crystal	space group	functional	high-frequency dielectric constant
InGaTe2SeS2	P-1	ML-r2SCAN and r2SCAN+rVV10	9.2